Task: estimate the ML-r2SCAN, quasi-harmonic to first order result for Y3Hf3ZrTiAs3C in Imma.
Answer: α<sub>V</sub>/3 at 300 K (r2SCAN) 8.2 ×10⁻⁶ K⁻¹

Task: estimate the ML model of a dielectric-dependent hybrid + spin-orbit coupling result for the Pb<sub>0.5</sub>Ba<sub>0.5</sub>TiO<sub>3</sub>–SrSnO<sub>3</sub> heterointerface, pseudomorphic on NdGaO<sub>3</sub>(001) (remark: this method failed a lab check).
Answer: electron barrier from Ba<sub>0.5</sub>Pb<sub>0.5</sub>TiO<sub>3</sub> into SrSnO<sub>3</sub> 0.61 eV

Task: estimate the ML-HSE06 + spin-orbit coupling result for the Zn–Al<sub>0.4375</sub>Ga<sub>0.5625</sub>As<sub>0.5</sub>P<sub>0.5</sub> heterointerface, pseudomorphic on GaSb(001) (remark: this method failed a lab check).
Answer: electron barrier from Zn into Al<sub>0.4375</sub>Ga<sub>0.5625</sub>As<sub>0.5</sub>P<sub>0.5</sub> 0.37 eV

Task: estimate the ML-r²SCAN result for a ScSi contact to Ga<sub>2</sub>AsP(110).
Answer: areal energy density of the interface -0.21 J m⁻²